Rough figures, taken from calculations and perturbed at random.

Checked the approximate r2SCAN meta-GGA minimum energy found with respect to the nearest pair for charge +1 and defect–defect distance 4.52 Å for N on a lattice site paired with a Si vacancy in silicon-I and got 1.73 eV.
Using approximate r2SCAN meta-GGA, we find that the minimum energy found with respect to the nearest pair for charge 0 and defect–defect distance 3.47 Å for a B-for-Si substitution paired with antisite O on the N sublattice in sinoite (disilicon dinitride oxide) is 1.3 eV.
Method: approximate r2SCAN meta-GGA; property: minimum energy found with respect to the nearest pair for charge 0 and defect–defect distance 5.45 Å; structure: a N-for-P substitution paired with a N-for-P substitution in zinc-blende gallium phosphide; value: -0.19 eV.
Here the minimum energy found with respect to the nearest pair for charge 0 and defect–defect distance 5.04 Å for a F-for-O substitution paired with a N-for-O substitution in A-lanthanum oxide is given by approximate r2SCAN meta-GGA as about 0.0 eV.
Estimated minimum energy found with respect to the nearest pair for charge -2 and defect–defect distance 4.54 Å for a Lu-for-Hf substitution paired with an Y-for-Hf substitution in m-hafnium oxide (approximate r2SCAN meta-GGA): -0.1 eV.
In approximate r2SCAN meta-GGA, the minimum energy found with respect to the nearest pair for charge -3 and defect–defect distance 4.2 Å associated with a C-for-O substitution paired with a Ga-for-Hf substitution in HZO (Pc, chemically ordered alloy) is about 0.45 eV.
Here the minimum energy found with respect to the nearest pair for charge -1 and defect–defect distance 4.42 Å for a N-for-O substitution paired with a Si-for-Hf substitution in ferroelectric orthorhombic hafnium oxide is given by approximate r2SCAN meta-GGA as about 0.3 eV.
For reference, the approximate r2SCAN meta-GGA minimum energy found with respect to the nearest pair for charge +2 and defect–defect distance 5.13 Å for a Si-for-In substitution paired with a Si-for-In substitution in bixbyite indium oxide (Ia-3) is 0.92 eV.
Approximate r2SCAN meta-GGA | a N-for-O substitution paired with a Zr-for-In substitution in c-indium oxide | minimum energy found with respect to the nearest pair for charge 0 and defect–defect distance 4.28 Å | 0.3 eV
System: Si on As's site next to Si on Ga's site in zinc-blende GaAs (F-43m); functional: approximate r2SCAN meta-GGA; minimum energy found with respect to the nearest pair for charge 0 and defect–defect distance 4.7 Å: 0.22 eV.
The minimum energy found with respect to the nearest pair for charge -4 and defect–defect distance 4.37 Å that approximate r2SCAN meta-GGA assigns to a Li-for-Al substitution paired with a Li-for-Al substitution in wurtzite aluminum nitride (P6<sub>3</sub>mc) (remark: Li_Al–Li_Al(-4) may not be converged; Li_Al–Li_Al can rearrange into a lower defect) is -0.90 eV.
For the minimum energy found with respect to the nearest pair for charge +4 and defect–defect distance 3.57 Å of a vacancy of O next to a vacancy of O in rhombohedral LaAlO3 (R-3c), approximate r2SCAN meta-GGA yields 0.18 eV.
For Cl on S's site next to Mo on W's site in 2H-WS2 (P63/mmc), we find the approximate r2SCAN meta-GGA minimum energy found with respect to the nearest pair for charge +1 and defect–defect distance 4.6 Å to be -0.09 eV.
In the approximate r2SCAN meta-GGA description of Be on In's site next to Cd on In's site in zinc-blende InP (F-43m), the minimum energy found with respect to the nearest pair for charge -2 and defect–defect distance 5.91 Å is -0.1 eV.
This section concerns Ga on Al's site next to O on N's site in wurtzite AlN (P63mc), whose minimum energy found with respect to the nearest pair for charge +1 and defect–defect distance 3.08 Å in approximate r2SCAN meta-GGA is 0.11 eV.
